YbCuZn₂ in R3̄m by ML-r²SCAN (remark: without LO-TO splitting) => highest zone-center phonon 199 cm-1
MnFe₅Al₂ in P4̄m2 by ML-r²SCAN => estimated band gap 0.00 eV
Rb₂LiInP₂ in Ibam, point defect v_Li by ML-HSE (remark: further charges may be stable) => transition level above valence band (0/-1) 0.21 eV
a-(SnO₂)₀.₆₆₃(In₂O₃)₀.₁₃₃(Ga₂O₃)₀.₀₇₂(ZnO)₀.₁₃₃ by ML-r2SCAN+rVV10 (remark: a learned potential made the glass) => density 6.47 g/cm³
AgAsSe in Pnma, (100) surface by ML-r2SCAN+rVV10 => work function 4.71 eV
Ti₆W₃Re(113̄) slab in Cm by ML-r²SCAN => work function 4.51 eV
CaGaCu₄ in F4̄3m by ML-r²SCAN => bulk modulus 99 GPa
AgAl5S8 in C2 by ML-r2SCAN+rVV10 => hole mass 1.80 m_e
Y₂MnTaC in P4/mmm by ML-r²SCAN => formation energy -0.15 eV/atom
cubic NaCl(100) on an orthorhombic OsP₂(101) substrate by ML-r2SCAN+rVV10 (remark: this method failed a lab check) => work of separation 0.39 J/m²
Mg(0001) on Li-ended LiAlO2(101) (γ-LiAlO2 structure) by ML-r2SCAN+rVV10 with HSE06 band edges => electron barrier 1.74 eV
AgCd₂GaTe₄ in P4/m by ML-r2SCAN+rVV10 => electron effective mass 0.163 m_e